In$_x$Ga$_{1-x}$P (x = 0.3125)/GaAs$_{1-x}$P$_x$ (x = 0.1875) heterojunction on a (110) Al$_{0.1875}$Ga$_{0.8125}$P substrate by ML-HSE06 + spin-orbit coupling (remark: this method failed a lab check) → band offset VBM(first layer) − VBM(second layer) -0.4 eV